Estimated by a model fitted to DFT

## monoclinic HfO2 (P21/c), La on Hf's site next to interstitial N
estimated hybrid DFT (HSE06) results
binding energy of the complex (positive = bound) for Fermi level at the conduction band minimum: -0.17 eV

## h-BN, magnesium-for-boron substitution neighboring an yttrium-for-boron substitution
surrogate hybrid DFT (HSE06) results
remark: shallow levels aren't counted
E_c − ε(+/0): 4.06 eV

## alpha-quartz SiO2 (P3_221), arsenic-for-silicon substitution neighboring copper in an interstitial position
estimated hybrid DFT (HSE06) results
remark: shallow levels aren't counted
ε(0/2−) − E_v: 6.82 eV

## 3C-SiC, diffusion of carbon-site magnesium via carbon vacancies, -4 charge state
ML-DFT (r2SCAN) results
migration barrier: 4.7 eV

## wurtzite GaN (P63mc), Te on N's site next to interstitial Ga
estimated hybrid DFT (HSE06) results
remark: shallow levels aren't counted
ε(4+/2+) − E_v: 1.51 eV

## theta-Al2O3, sodium-for-aluminum substitution neighboring a tantalum-for-aluminum substitution
ML-estimated hybrid DFT (HSE06) results
binding energy of the complex (positive = bound) for Na_Al (q = -2) + Ta_Al (q = +2) ⇌ (Na_Al-Ta_Al) (q = 0): 2.17 eV

## monoclinic Ga2O3, arsenic-for-gallium substitution neighboring a germanium-for-gallium substitution
ML-predicted hybrid DFT (HSE06) results
remark: shallow levels aren't counted
ε(3+/+) − E_v: 2.54 eV

## cubic GaP, fluorine-for-phosphorus substitution neighboring a fluorine-for-phosphorus substitution
ML-predicted hybrid DFT (HSE06) results
remark: shallow levels aren't counted
ε(−/2−) − E_v: 2.04 eV

## rock-salt ZrN, diffusion of nitrogen-site phosphorus via nitrogen vacancies
ML-predicted DFT (r2SCAN) results
migration barrier: 4.07 eV

## MoS2 (P63/mmc), P migration by the interstitial mechanism, bulk 2H, charge +3
ML-predicted DFT (r2SCAN) results
migration barrier: 1.32 eV

## rutile (TiO2), sulfur-for-oxygen substitution neighboring a vacant oxygen site
surrogate hybrid DFT (HSE06) results
binding energy of the complex (positive = bound) for S_O (q = 0) + Va_O (q = +2) ⇌ (S_O-Va_O) (q = +2): 0.46 eV

## alpha-SnO (P4/nmm), Cl on O's site next to a vacancy of Sn
estimated hybrid DFT (HSE06) results
binding energy of the complex (positive = bound) for Cl_O (q = +1) + Va_Sn (q = -2) ⇌ (Cl_O-Va_Sn) (q = -1): 1.33 eV